None of the values below was calculated or measured; each is a machine-learned estimate of what the named method would yield. Some random noise has been added.

The ML-predicted HSE06 binding energy (separated minus paired, all defects neutral) for the P-on-F substitution directly beside the N_F substitutional defect in CaF2 is about 5.50 eV.
As for substitutional S on the P site in the first coordination shell of Li substituting for In in InP (F-43m), the neutral-pair binding energy (positive when the pair is more stable than its separate neutral parts) with ML-predicted HSE06 comes out at 1.9 eV.
The short answer is that the ML-predicted HSE06 complex binding energy (sum of the two neutral formation energies minus that of the neutral pair) for an extra Cu atom between lattice sites paired with interstitial Hf at nearest-neighbour distance in rock-salt MgO is 2.5 eV.
The ML-predicted HSE06 defect-pair binding energy (all species neutral, positive for attraction) for a defect pair in wurtzite AlN with one Co atom in an interstitial position next to the Nb-on-Al substitution is 0.64 eV.
For the neutral binding energy (referenced to the two isolated neutral defects, positive if pairing is favoured) of the Na-on-Al substitution and an interstitial vanadium atom on neighbouring sites in wurtzite AlN, ML-predicted HSE06 yields 7.23 eV.
